Output of a DFT surrogate (not simulated directly).

compound	functional	remark	electron barrier [eV]
amorphous In$_{0.9}$Hf$_{0.1}$O$_{0.94}$N$_{0.4}$ on GaN	ML-r2SCAN with hybrid band edges	a learned potential made the glass; this method failed a lab check	-1.39
amorphous AlScO$_{3}$ on 4H-SiC	ML-r2SCAN with hybrid band edges	a learned potential made the glass; this method failed a lab check	1.02
amorphous Sm$_{0.6}$Dy$_{0.4}$O$_{1.09}$N$_{0.27}$ on GaN	ML-r2SCAN with hybrid band edges	a learned potential made the glass; this method failed a lab check; 4f levels left out	0.94
amorphous Si$_{0.8}$Y$_{0.2}$O$_{1.9}$ on 4H-SiC	ML-r2SCAN with hybrid band edges	a learned potential made the glass; this method failed a lab check	2.42